Estimated by a model fitted to DFT

{"compound": "Fm-3m SrCl2(111) on Aea2 Si2CN4(100)", "method": "ML-predicted r2SCAN+rVV10", "work of separation [J/m2]": 0.41}
{"compound": "cubic SrS(100) with a hexagonal Pd2Si(10-10) overlayer", "method": "ML-predicted r2SCAN+rVV10", "remark": "this method failed a lab check: work of separation", "work of separation [J/m2]": 0.96}
{"compound": "tetragonal CdGeAs2(110) with a tetragonal Sn(110) overlayer", "method": "ML-predicted r2SCAN+rVV10", "remark": "this method failed a lab check: work of separation", "work of separation [J/m2]": 0.84}
{"compound": "orthorhombic Sr2Ta2O7(010) with a cubic SrMnO3(100) overlayer", "method": "ML-predicted r2SCAN+rVV10", "work of separation [J/m2]": 1.33}
{"compound": "rhombohedral Pt3Te4(0001) with a cubic VN(100) overlayer", "method": "ML-predicted r2SCAN+rVV10", "work of separation [J/m2]": 0.84}
{"compound": "orthorhombic Cu3AsS4(010) with a tetragonal CuAl2(101) overlayer", "method": "ML-predicted r2SCAN+rVV10", "remark": "this method failed a lab check: work of separation", "work of separation [J/m2]": 1.81}
{"compound": "trigonal Ba3MgNb2O9(0001) with a trigonal NiTe2(0001) overlayer", "method": "ML-predicted r2SCAN+rVV10", "remark": "this method failed a lab check: work of separation", "work of separation [J/m2]": 0.46}
{"compound": "tetragonal NbRu(101) with a cubic TaN(100) overlayer", "method": "ML-predicted r2SCAN+rVV10", "work of separation [J/m2]": 4.1}